Properties predicted by machine learning for real and hypothetical materials (not first-principles results)

BaMg2Zr2O7 (I4/mmm) by ML-r2SCAN shifted to the HSE06 gap -> n at 589 nm 2.00
CaCeO2I (Cmcm) by ML-r2SCAN+U shifted to the HSE06 gap -> n at 589 nm 1.98
NaAc4AuO8 (Cmmm) by ML-r2SCAN shifted to the HSE06 gap -> n at 589 nm 2.05
C20H26FAsO2 (P1) by ML-r2SCAN+rVV10 shifted to the HSE06 gap -> n at 589 nm 1.72
LiCdGaTe3 (Cm) by ML-r2SCAN+rVV10 shifted to the HSE06 gap -> n at 589 nm 3.01
YTlHgO4 (C2/m) by ML-r2SCAN shifted to the HSE06 gap -> n at 589 nm 2.33
Sm2Hf2O7 (P21/c) by ML-r2SCAN shifted to the HSE06 gap -> n at 589 nm 2.01
LiAs(SO4)2 (C2/m) by ML-r2SCAN+U shifted to the HSE06 gap -> n at 589 nm 1.82
TlLuSe2 (P63/mmc) by ML-r2SCAN shifted to the HSE06 gap + SOC -> n at 589 nm 3.11
Na6UO6 (Imma) by ML-r2SCAN+U shifted to the HSE06 gap -> n at 589 nm 1.75
Cu3FeV8O24 (P2) by ML-r2SCAN+U shifted to the HSE06 gap -> n at 589 nm 2.35
Fr2PdCl6 (Fm-3m) by ML-r2SCAN+rVV10 shifted to the HSE06 gap -> n at 589 nm 2.14